* Mg8PdIn2 [C2/m]: ML-r²SCAN ρλ product along the best axis 14 ×10⁻¹⁶ Ω m²
* LaRh2Al3 [Cmcm]: ML-r²SCAN ρλ product along the best axis 15 ×10⁻¹⁶ Ω m²
* Ti4CrW3 [Pmmm]: ML-r²SCAN ρλ product along the best axis 5.4 ×10⁻¹⁶ Ω m²
* Dy2Y2C3 [C2/m]: ML-r²SCAN ρλ product along the best axis 77 ×10⁻¹⁶ Ω m²
* LiCeB10 [P4/mmm]: ML-r²SCAN ρλ product along the best axis 31 ×10⁻¹⁶ Ω m²
* Y6In2N [I4/mmm]: ML-r²SCAN ρλ product along the best axis 26 ×10⁻¹⁶ Ω m²
* Ba2Mg2Ga [C2/c]: ML-r²SCAN ρλ product along the best axis 31 ×10⁻¹⁶ Ω m²
* MgMn2In2P2Pt10 [P4/mmm]: ML-r²SCAN ρλ product along the best axis 18 ×10⁻¹⁶ Ω m²
* La9Sc6Sn2Te7C6 [P-3m1]: ML-r2SCAN+rVV10 ρλ product along the best axis 45 ×10⁻¹⁶ Ω m²
* In2Zn [I4/mmm]: ML-r²SCAN ρλ product along the best axis 8 ×10⁻¹⁶ Ω m²
* Ca3Rh2Ga [Cmmm]: ML-r²SCAN ρλ product along the best axis 14 ×10⁻¹⁶ Ω m²
* Ta4GeMo2P [P-6m2]: ML-r²SCAN ρλ product along the best axis 15 ×10⁻¹⁶ Ω m²
* LaRuAl [P4/nmm]: ML-r²SCAN ρλ product along the best axis 22 ×10⁻¹⁶ Ω m²
* Ba8RuLaIn2 [P2/m]: ML-r²SCAN ρλ product along the best axis 46 ×10⁻¹⁶ Ω m²
* La3GeSi [P4/mmm]: ML-r²SCAN ρλ product along the best axis 26 ×10⁻¹⁶ Ω m²
* TaVSi4 [P2]: ML-r²SCAN ρλ product along the best axis 18 ×10⁻¹⁶ Ω m²